ML estimates:

Calculations on Ca4CdCu4Zr2 (I4/mmm) with ML-r2SCAN yield an electrical resistivity at 300 K of 50 μΩ·cm.
Calculations on P3Sr (Pm-3m) with ML-r2SCAN yield an electrical resistivity at 300 K of 39 μΩ·cm.